Predictions of a model fitted to DFT for possibly hypothetical materials (not first-principles results).

With ML-HSE, we obtain for monoclinic C10H8CdN2O2S2 in P21/c a predicted smallest direct band-gap energy Eg,dir of 3.66 eV.

With ML-HSE, we obtain for trigonal Ag2LaAcTe4 in P-3 a birefringence of 0.055.

With ML-r²SCAN+rVV10, we obtain for orthorhombic Cd2MgTe3 in Cmc21 (at T = 300 K) a lattice heat diffusivity of 2.91 mm²/s.

Calculations on hexagonal InCoGd3S7 in P63 with ML-r²SCAN and HSE06 yield a reflectivity below the band gap of 0.193.